C<sub>12</sub>H<sub>16</sub>GaN<sub>2</sub>O<sub>8</sub> [P-1, triclinic] was studied in ML-r2SCAN+rVV10, where its electron effective mass m* equals 10.4 m_e.
Within ML-r²SCAN, Bi<sub>9</sub>VO<sub>16</sub> [P-4, tetragonal] is found to have an electron effective mass m* of 1.46 m_e.
Within ML-r²SCAN, Hf3Ni4Bi2Sb2 [I-42m] is found to have an electron effective mass m* of 0.61 m_e.
ordered WTe<sub>0.5</sub>Se<sub>1.5</sub> [P-6m2, hexagonal] was studied in ML-r2SCAN+rVV10, where its electron effective mass m* equals 0.51 m_e.
Within ML-r²SCAN, K<sub>2</sub>Cr<sub>2</sub>ThS<sub>6</sub> [C2/m, monoclinic] is found to have an electron effective mass m* of 1.89 m_e.
SrMg<sub>5</sub>O<sub>6</sub> [P2<sub>1</sub>, monoclinic] was studied in ML-r²SCAN, where its electron effective mass m* equals 0.40 m_e.
BaLu<sub>2</sub>S<sub>4</sub> [Pnma, orthorhombic] was studied in ML-r²SCAN, where its electron effective mass m* equals 0.48 m_e.
Cs8Ga27As19 [R3] was studied in ML-r2SCAN+rVV10, where its electron effective mass m* equals 0.268 m_e.
W<sub>2</sub>O<sub>2</sub>Te<sub>3</sub>S<sub>4</sub>Cl<sub>8</sub> [Cc, monoclinic] was studied in ML-r2SCAN+U+rVV10, where its electron effective mass m* equals 5.0 m_e.
Within ML-r²SCAN, monoclinic Ra2Cu(OH)6 [C2/c] is found to have an electron effective mass m* of 24.3 m_e.
Within ML-r²SCAN, LaBr<sub>2</sub>F [Pnma, orthorhombic] is found to have an electron effective mass m* of 22.5 m_e.
Be<sub>2</sub>InSbN<sub>4</sub> [Pmn2<sub>1</sub>, orthorhombic] was studied in ML-r²SCAN, where its electron effective mass m* equals 0.245 m_e.
NiSr<sub>2</sub>Ti<sub>3</sub>(PO<sub>4</sub>)<sub>6</sub> [P1, triclinic] was studied in ML-r2SCAN+U, where its electron effective mass m* equals 30 m_e.
Within ML-r2SCAN+U, V<sub>4</sub>SnOF<sub>16</sub> [P31m, trigonal] is found to have an electron effective mass m* of 15.1 m_e.
Al<sub>2</sub>Te<sub>7</sub>S<sub>10</sub>F<sub>7</sub> [Ima2, orthorhombic] was studied in ML-r2SCAN+rVV10, where its electron effective mass m* equals 2.37 m_e.
C<sub>17</sub>H<sub>26</sub>N<sub>2</sub>O<sub>9</sub> [P1, triclinic] was studied in ML-r2SCAN+rVV10, where its electron effective mass m* equals 11.8 m_e.
Mg<sub>2</sub>Si<sub>2</sub>AsP<sub>3</sub> [C2, monoclinic] was studied in ML-HSE06 with spin-orbit coupling where it matters, over all directions, where its electron effective mass m* equals 0.35 m_e.
Within ML-r2SCAN+rVV10, Be<sub>3</sub>Sb<sub>2</sub> [R-3c, rhombohedral] is found to have an electron effective mass m* of 0.33 m_e.
Within ML-r²SCAN, RaZn2O3 [Immm] is found to have an electron effective mass m* of 0.28 m_e.
Within ML-r2SCAN+rVV10, Ba<sub>4</sub>Ca<sub>4</sub>BPO<sub>8</sub> [P-1, triclinic] is found to have an electron effective mass m* of 0.79 m_e.
Hf15SiO32 [P1] was studied in ML-r2SCAN+rVV10, where its electron effective mass m* equals 3.7 m_e.
Within ML-r2SCAN+rVV10, Na3Zn(NO3)I4 [Pnma] is found to have an electron effective mass m* of 8.1 m_e.
Within ML-r²SCAN, Nb<sub>2</sub>Ni<sub>3</sub>Se<sub>8</sub> [Pbam, orthorhombic] is found to have an electron effective mass m* of 0.69 m_e.
Zr5TiInMoN11 [P-4m2] was studied in ML-r2SCAN, without spin-orbit coupling, over all directions, where its electron effective mass m* equals 0.58 m_e.